Surrogate-model predictions

compound; method; remark; result
cubic Au (111) on hexagonal NbSi2 (10-10); ML-estimated r²SCAN+rVV10; -; work of interfacial separation 2.61 J/m²
Fm-3m Mg2Si(111) on R-3m RbSmSe2(0001); ML-estimated r²SCAN+rVV10; -; work of interfacial separation 0.24 J/m²
cubic MgPd (100) on cubic FeCo (110); ML-estimated r²SCAN+rVV10; -; work of interfacial separation 3.05 J/m²
cubic V3Si (100) on tetragonal CsAuCl3 (001); ML-estimated r²SCAN+rVV10; this method failed a lab check: work of separation; work of interfacial separation 0.9 J/m²
P6/mmm YB2(11-20) on P63/mmc Co(10-10); ML-estimated r²SCAN+rVV10; -; work of interfacial separation 3.47 J/m²
tetragonal WSi2 (110) on tetragonal MgGeP2 (110); ML-estimated r²SCAN+rVV10; this method failed a lab check: work of separation; work of interfacial separation 1.86 J/m²
TaN (10-11) (P-6m2) on cubic Ba2MgWO6 (111); ML-estimated r²SCAN+rVV10; this method failed a lab check: work of separation; work of interfacial separation 2.04 J/m²
Ce (001) on a ZrO2 (−111) (baddeleyite type) substrate; ML-estimated r²SCAN+rVV10; this method failed a lab check: a work of adhesion's change between two substrates; work of separation (WoS) 1.72 J/m²
cubic RuSi (110) on cubic RbCl (100); ML-estimated r²SCAN+rVV10; -; work of interfacial separation 0.33 J/m²
orthorhombic Ni2Si (001) on orthorhombic TlI (010); ML-estimated r²SCAN+rVV10; this method failed a lab check: work of separation; work of interfacial separation 0.9 J/m²
I4/mmm OsAl2(001) on P-3m1 MgO2H2(0001); ML-estimated r²SCAN+rVV10; -; work of interfacial separation 0.33 J/m²
cubic HoRh (110) on hexagonal Mg (10-11); ML-estimated r²SCAN+rVV10; -; work of interfacial separation 1.95 J/m²
monoclinic ZrTe3 (001) on cubic Cu (110); ML-estimated r²SCAN+rVV10; -; work of interfacial separation 1.28 J/m²
hexagonal La (0001) on monoclinic LaNbO4 (110); ML-estimated r²SCAN+rVV10; this method failed a lab check: work of separation; work of interfacial separation 1.23 J/m²
cubic SiGe (110) on rhombohedral NaYS2 (10-14); ML-estimated r²SCAN+rVV10; -; work of interfacial separation 0.65 J/m²
Ce (111) on a Sr-terminated orthorhombic perovskite-structured SrHfO3 (010) substrate; ML-estimated r²SCAN+rVV10; this method failed a lab check: a work of adhesion's change between two substrates; work of separation (WoS) 1.32 J/m²
cubic HoHg (110) on orthorhombic ZnCl2 (010); ML-estimated r²SCAN+rVV10; this method failed a lab check: work of separation; work of interfacial separation 1.5 J/m²
tetragonal NbP (001) on tetragonal Ca4Bi2O (001); ML-estimated r²SCAN+rVV10; this method failed a lab check: work of separation; work of interfacial separation 1.75 J/m²
tetragonal BaO2 (001) on cubic HgF2 (110); ML-estimated r²SCAN+rVV10; -; work of interfacial separation 1.02 J/m²
tetragonal SrNb4O6 (001) on monoclinic Li3TaO4 (001); ML-estimated r²SCAN+rVV10; this method failed a lab check: work of separation; work of interfacial separation 1.86 J/m²
cubic LaMg2 (111) on hexagonal GaS (0001); ML-estimated r²SCAN+rVV10; this method failed a lab check: work of separation; work of interfacial separation 0.75 J/m²
P4/mmm FePt(101) on P21/c MoO2(010); ML-estimated r²SCAN+rVV10; -; work of interfacial separation 1.47 J/m²
cubic ZnAl2S4 (110) on tetragonal CuInSe2 (110); ML-estimated r²SCAN+rVV10; -; work of interfacial separation 0.48 J/m²
hexagonal BaAgP (10-10) on cubic ZnTe (100); ML-estimated r²SCAN+rVV10; -; work of interfacial separation 0.98 J/m²
orthorhombic SrRuO3 (100) on orthorhombic CoGe2 (201); ML-estimated r²SCAN+rVV10; -; work of interfacial separation 1.9 J/m²
trigonal Ti6O (10-10) on cubic RbBr (100); ML-estimated r²SCAN+rVV10; this method failed a lab check: work of separation; work of interfacial separation 0.66 J/m²
cubic CuI (111)A on cubic Li2Se (111); ML-estimated r²SCAN+rVV10; -; work of interfacial separation 0.55 J/m²
Cmme Pb2OClF(010) on I4/mmm SnF4(001); ML-estimated r²SCAN+rVV10; -; work of interfacial separation 0.24 J/m²
P63/mmc Pt2B(0001) on I4/mmm Bi2O2Se(103); ML-estimated r²SCAN+rVV10; this method failed a lab check: work of separation; work of interfacial separation 1.51 J/m²
tetragonal ZrSiSe (001) on cubic ZnGa2O4 (100); ML-estimated r²SCAN+rVV10; this method failed a lab check: work of separation; work of interfacial separation 0.96 J/m²
rhombohedral CuInO2 (11-20) on orthorhombic Li2PdO2 (001); ML-estimated r²SCAN+rVV10; -; work of interfacial separation 0.99 J/m²
monoclinic TiS3 (001) on trigonal Ba3MgNb2O9 (11-20); ML-estimated r²SCAN+rVV10; -; work of interfacial separation 0.4 J/m²